Machine-learning estimates, not calculations

formula  method  remark  work of separation W_sep [J/m²]
TiAl(101) on top of NaTaO3(001)  ML-predicted r2SCAN+rVV10  this method failed a lab check: a work of adhesion's change between two substrates  1.83